| compound | space group | system | theory | result |
|---|---|---|---|---|
| trigonal Sr3BaS4 | P-3 | 300 K | ML-r2SCAN+rVV10 | phonon thermal conductivity of the isotopically pure crystal 5.0 W/m·K |
| orthorhombic CdZnAsCl | Pna2_1 | 300 K | ML-r2SCAN | phonon thermal conductivity of the isotopically pure crystal 0.71 W/m·K |
| tetragonal TlGa19As20 | I-4 | - | ML-r2SCAN | isotope-pure κph at room temperature, averaged over directions (BTE, r2SCAN) 16.6 W/m·K |
| orthorhombic Na2LiAlAs2 | Cmce | temperature: 300 | ML-r2SCAN | isotope-pure κph at room temperature, averaged over directions (BTE, r2SCAN) 2.61 W/m·K |
| CdTeO4 | P42/m | at 300 K | ML-r2SCAN | phonon thermal conductivity of the isotopically pure crystal 3.3 W/m·K |
| Mg2SnO4 | Fd-3m | temperature: 300 | ML-r2SCAN | isotope-pure κph at room temperature, averaged over directions (BTE, r2SCAN) 27.8 W/m·K |
| monoclinic KIn5Se8 | C2/m | 300 K | ML-r2SCAN | phonon thermal conductivity of the isotopically pure crystal 0.50 W/m·K |
| triclinic Li2In6SiTe4Se17 | P1 | - | ML-r2SCAN | isotope-pure κph at room temperature, averaged over directions (BTE, r2SCAN) 0.68 W/m·K |
| monoclinic Mn2(TeO4)(OH)2 | C2/c | 300 K | ML-r2SCAN+U | phonon thermal conductivity of the isotopically pure crystal 4.2 W/m·K |
| rhombohedral Y4Sb6Te9S6 | R3m | 300 K | ML-r2SCAN+rVV10 | phonon thermal conductivity of the isotopically pure crystal 1.38 W/m·K |
| Sr2Si2O4Mo | Pnma | at 300 K | ML-r2SCAN | phonon thermal conductivity of the isotopically pure crystal 4.0 W/m·K |
| tetragonal Pd(BF4)F | P4/n | 300 K | ML-r2SCAN | phonon thermal conductivity of the isotopically pure crystal 2.63 W/m·K |
| Ca15PoS14 | P-3m1 | at 300 K | ML-r2SCAN+rVV10 | phonon thermal conductivity of the isotopically pure crystal 6.9 W/m·K |
| La2ScInS6 | P21/c | at 300 K | ML-r2SCAN | phonon thermal conductivity of the isotopically pure crystal 1.70 W/m·K |
| monoclinic Gd2TaO5 | C2/m | 300 K | ML-r2SCAN+U | phonon thermal conductivity of the isotopically pure crystal 4.6 W/m·K |
| trigonal NaSbO3 | P3c1 | 300 K | ML-r2SCAN | phonon thermal conductivity of the isotopically pure crystal 8.0 W/m·K |
| orthorhombic BaErCuS3 | Cmcm | 300 K | ML-r2SCAN | phonon thermal conductivity of the isotopically pure crystal 2.73 W/m·K |
| monoclinic Mg4CdSe5S | Cm | - | ML-r2SCAN+rVV10 | isotope-pure κph at room temperature, averaged over directions (BTE, r2SCAN) 4.1 W/m·K |
| triclinic Sr3Ga2O6 | P1 | 300 K | ML-r2SCAN | phonon thermal conductivity of the isotopically pure crystal 1.67 W/m·K |
| monoclinic Rb3AlP2 | C2/c | 300 K | ML-r2SCAN+rVV10 | phonon thermal conductivity of the isotopically pure crystal 0.75 W/m·K |
| Mo3Sb2O12 | Pbcn | at 300 K | ML-r2SCAN | phonon thermal conductivity of the isotopically pure crystal 0.91 W/m·K |
| orthorhombic Ba4Ca2Al7GaO18 | Ima2 | temperature: 300 | ML-r2SCAN | isotope-pure κph at room temperature, averaged over directions (BTE, r2SCAN) 2.13 W/m·K |
| tetragonal Na3Zr12Ta3O32 | P4_2/nnm | 300 K | ML-r2SCAN | phonon thermal conductivity of the isotopically pure crystal 2.88 W/m·K |
| orthorhombic Y3Bi5O12 | Fmm2 | - | ML-r2SCAN | isotope-pure κph at room temperature, averaged over directions (BTE, r2SCAN) 1.73 W/m·K |
| monoclinic CaCu2HgH4S4O18 | C2/m | 300 K | ML-r2SCAN | phonon thermal conductivity of the isotopically pure crystal 1.21 W/m·K |
| tetragonal CsYSe4 | P4/nbm | - | ML-r2SCAN+rVV10 | isotope-pure κph at room temperature, averaged over directions (BTE, r2SCAN) 1.63 W/m·K |
| monoclinic KGaSi7P2 | P2_1/m | temperature: 300 | ML-r2SCAN | isotope-pure κph at room temperature, averaged over directions (BTE, r2SCAN) 9.6 W/m·K |
| monoclinic Sr3Mg6ZnTe10 | Cc | 300 K | ML-r2SCAN | phonon thermal conductivity of the isotopically pure crystal 0.58 W/m·K |
| hexagonal La3MnGaS7 | P6_3 | 300 K | ML-r2SCAN | phonon thermal conductivity of the isotopically pure crystal 1.78 W/m·K |
| orthorhombic Ba8AgP5 | P222_1 | - | ML-r2SCAN+rVV10 | isotope-pure κph at room temperature, averaged over directions (BTE, r2SCAN) 0.95 W/m·K |
| monoclinic BeB4S7 | Cc | - | ML-r2SCAN+rVV10 | isotope-pure κph at room temperature, averaged over directions (BTE, r2SCAN) 37 W/m·K |
| triclinic Mg2ScIn5TeS10 | P1 | 300 K | ML-r2SCAN+rVV10 | phonon thermal conductivity of the isotopically pure crystal 2.98 W/m·K |